tetragonal Sr2Nb5O9(001)/pyrite-type PdSb2(100) stack | ML-r²SCAN+rVV10 | work function difference (Sr2Nb5O9 minus PdSb2): -2.38 eV
C15 NdMg2(111)/tetragonal Hf2Si(101) stack | ML-r²SCAN+rVV10 | work function difference (NdMg2 minus Hf2Si): -0.23 eV
P63/mmc Ru(10-10) on Pmmn RuB2(110), fit 3 | ML-r²SCAN+rVV10 | work function difference (Ru minus RuB2): -0.51 eV
bcc Li(111)/β-Mo2N(001) stack | ML-r²SCAN+rVV10 | work function difference (Li minus Mo2N): -0.76 eV
tetragonal Ta4N5(001)/TiSi2(010) (Cmcm) stack | ML-r²SCAN+rVV10 | work function difference (Ta4N5 minus TiSi2): -1.19 eV
orthorhombic Y3Ge5(001)/rhombohedral Sb(0001) stack | ML-r²SCAN+rVV10 | work function difference (Y3Ge5 minus Sb): -0.02 eV
P63/mmc Hf(0001) on Pm-3m CuAu3(111) | ML-r²SCAN+rVV10 | work function difference (Hf minus CuAu3): -0.58 eV
tetragonal W5Si3(101)/orthorhombic Cu3Sn(001) stack | ML-r²SCAN+rVV10 | work function difference (W5Si3 minus Cu3Sn): 0.07 eV
Pm-3m PrHg(111) on Fm-3m VH2(111) | ML-r²SCAN+rVV10 | work function difference (PrHg minus VH2): -1.50 eV
Heusler Co2FeSi(100)/hexagonal WC(10-10) stack | ML-r²SCAN+rVV10 | work function difference (Co2FeSi minus WC): -1.20 eV
cubic FeCo(110)/hcp Er(0001) stack | ML-r²SCAN+rVV10 | work function difference (FeCo minus Er): 1.58 eV
rhombohedral LaCuO3(10-14)/L12 CuAu3(110) stack, fit 3 | ML-r²SCAN+rVV10 | work function difference (LaCuO3 minus CuAu3): 1.25 eV